Ca2CrVO6 (space group P1), temperature: 300 K by ML-r2SCAN+U -> isotopically pure lattice thermal conductivity 5.1 W/(m K)
Sb2TeSe2 (space group R3m) by ML-r2SCAN+rVV10 -> mean lattice thermal conductivity with one isotope of each element at 300 K by the Boltzmann equation in r2SCAN 1.28 W/(m K)
BaIn2O4 (space group Fd-3m) by ML-r²SCAN -> mean lattice thermal conductivity with one isotope of each element at 300 K by the Boltzmann equation in r2SCAN 6.1 W/(m K)
KV(SO4)2 (space group P-3), temperature: 300 K by ML-r2SCAN+U -> isotopically pure lattice thermal conductivity 1.76 W/(m K)